According to ML-r²SCAN, Ba3Ca on amorphous Al2O3 (remark: a learned potential made the glass; this method failed a lab check) has an EWF of 3.27 eV.

According to ML-r²SCAN, crystalline Ta₃Zr on ZrO₂ (remark: a learned potential made the glass; this method failed a lab check) has an EWF of 3.67 eV.